Estimates, from a fitted model

Columns: ML-estimated Debye temperature Θ_D [K]; ML-estimated average atomic volume [Å³]; ML-estimated thermal conductivity [W/(m K)]; ML-estimated formation enthalpy [eV/atom]
Co-Bi compound CoBi: 244, 18.64, 15.9, 0.10
La<sub>0.6</sub>Lu<sub>0.4</sub>As (lanthanum lutetium arsenide) (Fm-3m): 275, 26.4, 2.11, -1.6
YbFe4Sn8: 275, 19.53, 6.2, -0.15
Zr6NiAl2: 315, 20.4, 11.5, -0.41
Mn-Ti-Al compound MnTi<sub>2</sub>Al (Fm-3m): 441, 15.13, 15.8, -0.34
Y2Ca2Al2N: 364, 23.6, 3.43, -0.75
P-62m TaPIr: 291, 14.28, 7.4, -0.76
Sn<sub>0.91</sub>In<sub>0.09</sub>Te (tin indium telluride): 190, 31.7, 1.67, -0.30
Fe<sub>4</sub>Cu<sub>2</sub>O (iron copper oxide): 339, 11.64, 13.1, -0.27
Sr<sub>0.83</sub>Ca<sub>0.17</sub>PPd<sub>3</sub>: 232, 17.70, 16.4, -0.8
chromium selenide bromide: 213, 23.5, 3.70, -0.9
Ba-Sr-Sn compound Ba<sub>0.2</sub>Sr<sub>0.8</sub>Sn<sub>3</sub>: 188, 29.0, 10.1, -0.49
H2Te: 136, 20.9, 4.76, 0.10
Mo<sub>5</sub>P<sub>0.84</sub>Si<sub>2.16</sub>: 447, 14.04, 14.2, -0.43
P4/nmm Cu<sub>2</sub>As<sub>0.9</sub>P<sub>0.1</sub>: 261, 14.06, 20.9, -0.04
CaCoO<sub>3</sub> (calcium cobalt oxide): 534, 10.41, 4.26, -2.0
Hf<sub>4</sub>Zn<sub>2</sub>O (hafnium zinc oxide): 273, 16.90, 8.2, -1.0
Fe-Ga compound Fe<sub>0.9</sub>Ga<sub>0.1</sub>: 404, 12.18, 22.0, -0.05
Mg<sub>2.99</sub>Y<sub>0.01</sub>Sb<sub>1.5</sub>Al<sub>0.5</sub>: 271, 24.8, 2.53, -0.38
SrCd3: 203, 26.1, 25.9, -0.27
ZnGeSb<sub>2</sub>: 259, 28.1, 7.4, -0.08
BaFeGe<sub>2</sub> (barium iron germanide): 247, 22.6, 1.92, -0.43
Cr<sub>1.97</sub>Fe<sub>0.03</sub>GeC: 473, 11.34, 16.3, -0.13
SrGa<sub>0.7</sub>Al<sub>0.3</sub>Ge (strontium gallium aluminum germanide): 275, 24.9, 10.9, -0.55